hexagonal Li2Zr3Ni4 (P63mc, #186) by ML-r²SCAN → bulk modulus 109 GPa
monoclinic In2Ti5O11 (P21/m, #11) by ML-r2SCAN+U → electron effective mass 3 m_e
orthorhombic Sr2PtAgZn4 (Amm2, #38) by ML-r²SCAN → formation energy -0.4 eV/atom
monoclinic TeNbO4 (P21/c, #14) by ML-r2SCAN+U → hole mass 2.4 m_e
orthorhombic KAgTe (Pnma, #62), K antisite on the Ag site (K_Ag), growth conditions giving the lowest defect formation energy by ML-r2SCAN+rVV10 with HSE06 band edges (remark: further charges may be stable) → formation energy with Fermi level in mid gap 0.9 eV
orthorhombic Ga2Ni9Pd4Pt8W9 (Pmma, #51) by ML-r²SCAN → formation energy -0.2 eV/atom
junction between InP and Hg0.375Mg0.625S0.9375Se0.0625 (substrate: InAs(001)) by ML-HSE06 with spin–orbit coupling (remark: this method failed a lab check) → hole barrier from the first layer into the second 0.8 eV
stannite copper magnesium tin sulfide, Cu vacancy defect (Vac_Cu), growth conditions giving the lowest defect formation energy by ML-r2SCAN with HSE06 band edges (remark: further charges may be stable) → formation energy with Fermi level in mid gap 0.5 eV
monoclinic Pt5Tl7 (C2/m, #12) by ML-r2SCAN+rVV10 → bulk modulus 77 GPa
melt-quenched amorphous Ge0.04As0.18Se0.37S0.41 by ML-r2SCAN+rVV10 (remark: a learned potential made the glass) → formation energy 0.0 eV/atom
CaPb3/β-Ga2O3 (001) interface by ML-r²SCAN → interface energy -0.9 J/m²
hexagonal ReMn2 (P63/mmc, #194), (10-10)-oriented surface by ML-GGA-PBEsol → surface energy 3.5 J/m2
HfGa3 on diamond(111) by ML-r2SCAN with HSE06 band edges (remark: this method failed a lab check) → electron barrier 4.1 eV
hexagonal PbI2 (0001) [4H polytype] on a rhombohedral GeSb2Te4 (0001) substrate by ML-r2SCAN+rVV10 (remark: this method failed a lab check) → work of separation 0.2 J/m²
orthorhombic MgMo2O5 (Pbcn, #60) by ML-r²SCAN → electronic permittivity by r2SCAN 6.5
W (110)/SnO2 (110) (rutile structure) interface by ML-r2SCAN+rVV10 with HSE06 band edges → electron barrier -0.4 eV